Output of a DFT surrogate (not calculations).

With ML-r2SCAN meta-GGA, we obtain for the (213) surface of Ti5Al2Sb in I4/mcm a surface energy γ of 1.8 J m-2.

With ML-r2SCAN+rVV10, we obtain for an Ac1 Pt2 Re1(21-1) slab in P1 a surface energy γ of 1.6 J m-2.

Calculations on the (10-11) surface of LuNi2B6 in P6/mmm with ML-r2SCAN meta-GGA yield a surface energy γ of 1.9 J m-2.

With ML-r2SCAN meta-GGA, we obtain for the (001) surface of GdY5Mo4Sb2O24 in P2 a surface energy γ of 0.7 J m-2.